Surrogate-model predictions

{"compound": "3C-SiC", "system": "diffusion of C-site Nb via C vacancies, charge state -2", "method": "ML-predicted DFT (r2SCAN)", "migration barrier [eV]": 4.21}
{"compound": "ZnTe", "system": "diffusion of Te-site Ga via Te vacancies, charge state -1", "method": "ML-predicted DFT (r2SCAN)", "migration barrier [eV]": 1.96}